Learned estimates of DFT results:

[ML-r2SCAN+rVV10 with HSE06 band edges] monolayer h-BN in contact with Nb2CS2 (remark: this method failed a lab check): electron barrier = 3.98 eV
[ML-r2SCAN+rVV10 with HSE06 band edges] monolayer MoTe2 on Ti(11-20) (remark: this method failed a lab check): electron barrier = 0.82 eV
[ML-r2SCAN+rVV10 with HSE06 band edges] monolayer Bi2Te3 on Au(100) (remark: this method failed a lab check): electron barrier = -0.60 eV
[ML-r2SCAN+rVV10 with HSE06 band edges] monolayer MoSi2N4 in contact with TaN(100) (remark: this method failed a lab check): electron barrier = -0.15 eV
[ML-r2SCAN+rVV10 with HSE06 band edges] monolayer SnS in contact with Rh(110) (remark: this method failed a lab check): electron barrier = 0.74 eV
[ML-r2SCAN+rVV10 with HSE06 band edges] monolayer SnO in contact with Sb(0001) (remark: this method failed a lab check): electron barrier = 1.86 eV
[ML-r2SCAN+rVV10 with HSE06 band edges] monolayer SnS2 in contact with Ta(110) (remark: this method failed a lab check): electron barrier = 1.09 eV
[ML-r2SCAN+rVV10 with HSE06 band edges] monolayer BiOI in contact with TaN(110) (remark: this method failed a lab check): electron barrier = -0.67 eV